Calculated results with some random noise added

[approximate r2SCAN] HfZrO4 (space group Pc), Ga_i in charge state +3, ordered ferroelectric: migration enthalpy (along [1 0 0]) = 2.6 eV